All results below come from a machine-learned surrogate that estimates what the named method would give; none is a calculation or measurement. Some random noise has been added.

Note on N at an interstitial site and Bi substituting for Te in adjacent positions in the zinc-blende ZnTe lattice: binding energy (drop in energy from two distant neutral defects to one neutral pair) with ML-estimated HSE06 is about 1.9 eV.
Question: For the Co(0001)/β-gallia-type Ga2O3(100) stack with Cl impurities at 7.6e14 cm⁻² between the layers (remark: not checked against measurements), what is the work of separation in ML-estimated r2SCAN? Answer: 0.0 J/m2.
Question: For Ni at an interstitial site at the interface of SiGe(001) with an overlayer of V5Si3 (remark: an idealized interface), what is the minimum segregation energy (interface minus semiconductor interior, at the most favourable site) in ML-estimated r2SCAN? Answer: -2.67 eV.
The bulk-to-interface segregation energy obtained with ML-estimated r2SCAN for the Ru_i defect at the buried interface of Pt-covered Si(001) (remark: an idealized interface) is -1.7 eV.
In the case of an interstitial Cu atom at the interface that SiGe3(001) forms with amorphous Tm0.7Al0.3O0.91N0.39 (remark: an idealized interface; a learned potential made the glass), the segregation energy (negative when the best interface site is more stable than a site inside the semiconductor) from ML-estimated r2SCAN is -1.87 eV.
ML-estimated r2SCAN puts the bulk-to-interface transfer energy (dopant energy at the best interface site minus that in the semiconductor) for a substitutional N atom in the interfacial region of NiGa (CsCl type)/SiGe(110) (remark: an idealized interface) at -1.28 eV.
Checked the ML-estimated r2SCAN interface segregation energy for the Hf interstitial at the Rh2Ge/Si(001) interface (remark: an idealized interface) and got -2.7 eV.
Result for Au(111) deposited over a sheet density of 1.2e15 B atoms per cm² on AlF3(11-20) (rhombohedral trifluoride structure) (remark: this method failed a lab check: a work of adhesion's change between two substrates), ML-estimated r2SCAN+rVV10 level, work of separation: 0.2 J/m2.
For a dopant-vacancy complex of composition B3SnV in germanium (remark: all defects neutral), we find the ML-estimated HSE06 total vacancy-dopant binding energy to be about 0.7 eV.
Turning to the nearest-neighbour pair of the Si-on-O substitution and one Si atom in place of a host Zr atom in ZrO2, the ML-estimated HSE06 complex binding energy (sum of the two neutral formation energies minus that of the neutral pair) amounts to about 2.0 eV.
The value we adopt for the ML-estimated r2SCAN+rVV10 relaxed work of separation (impurity left on the energetically preferred surface) of W(110) bonded to WC-ended ζ-Fe2N-type W2C(110) with N at a dose of 2.5e14 cm^-2 in between (remark: this method has passed no lab check, and failed one on pairs that react) is about 4.76 J/m².
For CuPd(110) on delafossite-type PtCoO2(01-12) with 7.7e14 S atoms per square centimetre trapped beneath the film (remark: not checked against measurements), the work of separation expected from ML-estimated r2SCAN is 1.0 J/m2.
For Au on Si(111) with the S interstitial at the interface (remark: an idealized interface), ML-estimated r2SCAN gives the interfacial segregation energy as -1.7 eV.
According to ML-estimated r2SCAN, the relaxed interfacial work of separation for Cr(110) in contact with La2O3(0001) (A-type sesquioxide structure) across an interface containing 12.2 atoms/nm² of O (remark: not checked against measurements) equals 1.2 J/m2.
ML-estimated HSE06 | a pair of adjacent defects in AlN (P63mc) comprising a single Al vacancy and one In atom in place of a host Al atom | binding energy (neutral pair relative to its separate neutral parts, positive if bound) | 0.6 eV
Evaluating the vacancy-dopant cluster binding energy (amount by which the neutral cluster lies below all its isolated neutral parts) for a vacancy decorated with two Al and two Sn on adjacent substitutional sites in Si with ML-estimated HSE06 gives about 4.1 eV.
